ML estimates for known or invented materials

Calculations on Ni2Cr5Ga3 [Cmc21] with ML-r²SCAN yield an estimated bandgap of 0.00 eV.

With ML-r²SCAN, we obtain for BaBeGeO4 [P6_3mc] a high-frequency dielectric constant of 3.18.

Calculations on CoAl(110)/SnO(001) (litharge structure) with ML-r2SCAN+rVV10 with HSE06 band edges yield a Schottky barrier to the conduction band of -0.23 eV.

Calculations on Mg2ScAl3S8 [P1] with ML-r2SCAN+rVV10 yield an estimated bandgap of 2.56 eV.

Calculations on a-Fe11Mo57Ta32 with ML-r²SCAN (remark: a learned potential made the glass) yield an energy of formation ΔEf of 0.25 eV per atom.

With ML-r²SCAN, we obtain for the (100) surface of Cu3Ti2O7 [Cmc2_1] an E_vac − E_VBM of 6.17 eV.

With ML-r²SCAN, we obtain for the (11-20) surface of Zr4CuGa [P-6m2] an E_surf of 1.78 J m⁻².

With ML-r2SCAN+U and HSE06, we obtain for FeCoCu3F12 [Cmm2] a high-frequency dielectric constant of 2.67.

With ML-r²SCAN, we obtain for Ru and Al on each other's sites in Al2Re3Ru3 [P63/mmc] (charge: 0) a total energy change on exchanging the positions of two nearby atoms of 1.00 eV.

Calculations on non-crystalline La0.52B0.3Ba0.18O1.41 with ML-r2SCAN with HSE06's shift (remark: a learned potential made the glass; this method failed a lab check) yield an estimated Tauc bandgap Eg of 5.30 eV.

Calculations on ScTlF5 [C2/c] with ML-r2SCAN+U yield a formation energy per atom of -3.26 eV per atom.

With ML-r2SCAN+rVV10, we obtain for C12H17NO3S [P-1] a formation energy per atom of -0.23 eV per atom.

Calculations on Li9Al12Fe2Rh [P2/m] with ML-r²SCAN yield a formation energy per atom of -0.25 eV per atom.

Calculations on As substituting for Si in CrSi2N4 [R3m] (in the growth that favours it most) with ML-r2SCAN with HSE06 band edges (remark: further charges may be stable) yield a formation energy with the Fermi level at midgap of 1.70 eV.

With ML-r²SCAN, we obtain for the (100) surface of Zr2MoO6 [P21/c] an E_surf of 1.30 J m⁻².

Calculations on Pm-3m CsBr(110) on Pnnm RuP2(101) with ML-r2SCAN+rVV10 with HSE06 band edges yield a valence band step from RuP2 to CsBr of -2.31 eV.

Calculations on Ca3SbBr3 [Pm-3m] with ML-r2SCAN+rVV10 yield a shear modulus of 21.8 GPa.

Calculations on the (001) surface of NaAl2GaSb2Te2 [P-4m2] with ML-r2SCAN+rVV10 yield an E_vac − E_VBM of 2.86 eV.

With ML-r2SCAN+rVV10 with HSE06 band edges, we obtain for monolayer SnO on Mo(100) (remark: this method failed a lab check) a Schottky barrier to the conduction band of 2.01 eV.

With ML-r²SCAN, we obtain for amorphous SiO2/HfO2 with an oxide layer of 75% Sn and 25% Ti (remark: a learned potential made the glass; this method failed a lab check; the HfO2 is largely crystalline) a Vth change of -0.071 V.

Calculations on the a-SiO2/a-HfO2 heterostructure with a ternary oxide interlayer of 50 cation% Eu and 50 cation% Pr with ML-r²SCAN (remark: a learned potential made the glass; this method failed a lab check; the HfO2 is largely crystalline) yield a Vth change of -0.529 V.

Calculations on Y2Pt6AlGe [C2/m] with ML-r²SCAN yield an estimated bandgap of 0.00 eV.

Calculations on monolayer PbI2 on a Zr(0001) electrode with ML-r2SCAN+rVV10 yield an unrelaxed work of separation W_sep of 2.90 J m⁻².

With ML-HSE06+SOC, we obtain for In0.1875Al0.0625Ga0.75As/Al0.9375Ga0.0625As0.0625P0.9375 on GaP(110) (remark: this method failed a lab check) a valence band step from Al0.9375Ga0.0625As0.0625P0.9375 to In0.1875Al0.0625Ga0.75As of 1.32 eV.